Throughout this document, values are a machine-learned model's estimates of what the named functional would produce, not calculations or measurements. Some random noise has been added.

Property: energy of segregation (dopant at the optimal interface site minus dopant in the semiconductor); system: a substitutional N atom in the interfacial region of Rh/Si(100) (remark: an idealized interface); surrogate r²SCAN value: about -2.7 eV.
For a system consisting of an interface between VGe2 and Si(100) containing Sn occupying one Si site (remark: an idealized interface), the surrogate r²SCAN interface segregation energy is -0.6 eV.
Within surrogate r²SCAN, the interfacial dopant segregation energy for an extra Ti atom between lattice sites sitting between the ErSi (CrB type) film and the Si(110) surface (remark: an idealized interface) comes to about -1.0 eV.
Q: What is the surrogate r²SCAN segregation energy (negative when the best interface site is more stable than a site inside the semiconductor) for an interface between YSb (rock salt) and Si(100) containing the N-on-Si substitution (remark: an idealized interface)? A: -1.80 eV.
The surrogate r²SCAN prediction for the energy of segregation (dopant at the optimal interface site minus dopant in the semiconductor) of an extra Fe atom between lattice sites sitting between the ScCo film and the Si(110) surface (remark: an idealized interface) is -2.4 eV.
When substitutional Te on the Ge site sitting between the Ta film and the Ge(100) surface (remark: an idealized interface) is treated with surrogate r²SCAN, the interface segregation energy (referenced to the dopant inside the semiconductor, negative if the best interface site attracts it) is -2.04 eV.
Turning to SrGe on Si(110) with the Te_Si substitutional defect at the interface (remark: an idealized interface), the surrogate r²SCAN minimum segregation energy (interface minus semiconductor interior, at the most favourable site) amounts to about -2.6 eV.
Surrogate r²SCAN puts the interface segregation energy (lowest-energy interface site minus semiconductor bulk site) for an extra Ru atom between lattice sites located at the Si(110)/Na boundary (remark: an idealized interface) at -1.97 eV.
For Au at an interstitial site at the interface between Pt and Si(110) (remark: an idealized interface), the bulk-to-interface segregation energy at the surrogate r²SCAN level of theory is -2.9 eV.
The value we adopt for the surrogate r²SCAN segregation energy of an interface between Ga and Si(110) containing N substituting for Si (remark: an idealized interface) is -2.19 eV.
